Predictions of a model fitted to DFT for real and hypothetical materials (not calculations):

RbBiPo2 (R-3m, no. 166), (01-12) surface
functional: an ML model of the study of adsorption in HSE06+D4 (starting from r2SCAN+rVV10's structures)
ΔE_S* (HSE06+D4): 0.2 eV

Ni2SiC (Pbca, no. 61), (010) surface
functional: an ML model of the study of adsorption in HSE06 (starting from r2SCAN's structures)
HSE06-calculated chlorine adsorption energy ΔE_Cl: -1.3 eV

GdEuFe2O6 (Pmc21, no. 26), (010) surface
functional: an ML model of the study of adsorption in HSE06+D4 (starting from r2SCAN's structures)
OH adsorption energy (HSE06+D4): 0.6 eV

silicon(IV) oxide (P42/mnm, no. 136), (110) surface
functional: ML-RPBE
energy of adsorption of CO (GGA-RPBE): -0.4 eV

Sr3GaN3 (P21/c, no. 14), (11-1) surface
functional: an ML model of the study of adsorption in HSE06 (starting from r2SCAN+rVV10's structures)
HSE06-calculated sulfur adsorption energy ΔE_S: -2.0 eV

ErRh3Si2 (Imma, no. 74), (110) surface
functional: ML-RPBE
RPBE-calculated hydrogen adsorption energy ΔE_H*: -0.6 eV

ordered Mg0.5Zn1.5Pd (P21, no. 4), (101) surface
functional: an ML model of the study of adsorption in HSE06 (starting from r2SCAN+rVV10's structures)
HSE06-calculated sulfur adsorption energy ΔE_S: -1.4 eV

YPd4AgB (Cmmm), (131) surface
functional: ML-RPBE
RPBE-calculated hydrogen adsorption energy ΔE_H*: -0.4 eV

Sm4TaN5 (C2/m), (001) surface
functional: ML-DFT-r2SCAN
F adsorption energy (r2SCAN): -3.2 eV

Yb2TiNb3Au6 (P4mm, no. 99), (111) surface
functional: ML-DFT-r2SCAN
adsorption energy of H2O calculated with the r²SCAN functional: -1.0 eV

H4Sb3 (R-3m, no. 166), (0001) surface
functional: ML-RPBE
RPBE-calculated hydrogen adsorption energy ΔE_H*: 0.6 eV

MgBO3 (C2/c, no. 15), (10-1) surface
functional: an ML model of the study of adsorption in HSE06 (starting from r2SCAN's structures)
HSE06 adsorption energy of OH: 1.8 eV

V3C2 (Cmcm), (130) surface
functional: ML-RPBE
RPBE-calculated hydrogen adsorption energy ΔE_H*: -0.8 eV

Au8O (I4/mmm), (301) surface
functional: ML-RPBE
RPBE-calculated oxygen adsorption energy ΔE_O*: 2.5 eV

Y4GeS4 (C2/m), (51-1) surface
functional: ML-DFT-r2SCAN
F adsorption energy (r2SCAN): -1.6 eV

Pt2Pd (Cmmm, no. 65), (010) surface
functional: an ML model of the study of adsorption in HSE06 (starting from r2SCAN's structures)
HSE06 adsorption energy of CO: -1.8 eV

TmCo3B2 (P6/mmm), (20-21) surface
functional: ML-BEEF-vdW, on RPBE's structures
E_ads(H) from BEEF-vdW: -0.9 eV

SrGa2P2 (P63/mmc, no. 194), (0001) surface
functional: ML-RPBE
RPBE-calculated hydrogen adsorption energy ΔE_H*: -0.3 eV

Ta3VMo2 (P4/mmm, no. 123), (101) surface
functional: an ML model of the study of adsorption in HSE06+D4 (starting from r2SCAN's structures)
ΔE_F* (HSE06+D4): -2.3 eV

Mg8Mn4Al27Pd9 (P4/mmm, no. 123), (113) surface
functional: ML-DFT-r2SCAN
H adsorption energy (r2SCAN): -0.5 eV

YCuZnAs2 (P3m1, no. 156), (11-22) surface
functional: an ML model of the study of adsorption in HSE06 (starting from r2SCAN's structures)
HSE06-calculated hydrogen adsorption energy ΔE_H: 0.5 eV

Y5GaAl2 (I4/mcm, no. 140), (112) surface
functional: ML-DFT-r2SCAN
adsorption energy of OH calculated with the r²SCAN functional: -2.9 eV

Cd3Te2 (Cmcm), (110) surface
functional: ML-RPBE
RPBE-calculated hydrogen adsorption energy ΔE_H*: 0.8 eV

RbSc3S5 (P21/m, no. 11), (100) surface
functional: an ML model of the study of adsorption in HSE06 (starting from r2SCAN+rVV10's structures)
HSE06 adsorption energy of CO: -0.4 eV